These calculated values have been blurred a little, so none is exact

A gallium–fluorine defect pair (Ga_{Zr}–Fᵢ) in monoclinic zirconia in P2₁/c was studied in approximate HSE06, where its trap level E_t − E_v (0/2-) equals 2.36 eV.
A tellurium–vacancy defect pair (Te_{As}–V_{Al}) in zincblende aluminum arsenide was studied in approximate HSE06, where its trap level E_t − E_v (0/-) equals 1.22 eV.
Within approximate HSE06, Mg on Hf's site next to a vacancy of O in HfO2 in Pca21 (remark: the host may rearrange around Mg_Hf–v_O(+2)) is found to have a trap level E_t − E_v (2+/0) of 1.2 eV.
An yttrium–zinc defect pair (Y_{Al}–Zn_{Al}) in wurtzite aluminum nitride was studied in approximate HSE06, where its trap level E_t − E_v (0/-) equals 1.13 eV.
A magnesium–strontium defect pair (Mg_{Al}–Sr_{La}) in rhombohedral lanthanum aluminate in R-3c was studied in approximate HSE06 (remark: the host may rearrange around Mg_Al–Sr_La(+2); the host may rearrange around Mg_Al–Sr_La(+1)), where its trap level E_t − E_v (2+/+) equals 0.17 eV.
An oxygen interstitial in β-silicon nitride was studied in approximate HSE06, where its trap level E_t − E_v (+/0) equals 0.34 eV.
Within approximate HSE06, a carbon–fluorine defect pair (C_{O}–F_{O}) in alpha-quartz silica (remark: the host may rearrange around C_O–F_O(+3); C_O–F_O(+3) may not be converged; C_O–F_O(+1) has rearranged away from the named sites) is found to have a trap level E_t − E_v (3+/+) of 0.62 eV.
A vacancy–hydrogen defect pair (V_{Zn}–Hᵢ) in wurtzite zinc oxide in P6₃mc was studied in approximate HSE06, where its trap level E_t − E_v (+/0) equals 0.54 eV.
Within approximate HSE06, a carbon–sulfur defect pair (C_{O}–S_{O}) in beta-gallium oxide is found to have a trap level E_t − E_v (2+/0) of 1.61 eV.
An oxygen–phosphorus defect pair (O_{C}–P_{Si}) in 3C-silicon carbide in F-43m was studied in approximate HSE06, where its trap level E_t − E_v (3+/2+) equals 0.92 eV.
Within approximate HSE06, a hafnium–nitrogen defect pair (Hf_{Y}–N_{O}) in cubic yttrium oxide in Ia-3 is found to have a trap level E_t − E_v (+/0) of 2.33 eV.
Within approximate HSE06, a fluorine–fluorine defect pair (F_{O}–F_{O}) in bromellite (beryllium oxide) (remark: F_O–F_O(-3) may not be converged; F_O–F_O(-4) may not be converged; the host may rearrange around F_O–F_O(-4)) is found to have a trap level E_t − E_v (3-/4-) of 8.87 eV.
A carbon–silicon defect pair (C_{B}–Si_{B}) in c-boron nitride was studied in approximate HSE06, where its trap level E_t − E_v (2+/0) equals 3.74 eV.
Within approximate HSE06, a fluorine–vacancy defect pair (F_{O}–V_{Al}) in theta-alumina in C2/m is found to have a trap level E_t − E_v (0/-) of 0.77 eV.